Within ML-HSE06 + spin-orbit coupling, Si0.8125Ge0.1875/Ge0.96875Sn0.03125 on Si0.5Ge0.5(001) (remark: this method failed a lab check) is found to have an electron barrier from the first layer into the second of 0.50 eV. Ca migration by the interstitial mechanism in Ca3CoC [Pm-3m] (charge: 2, path: the easiest) was studied in ML-r2SCAN on a learned potential's paths, where its migration barrier equals 0.21 eV.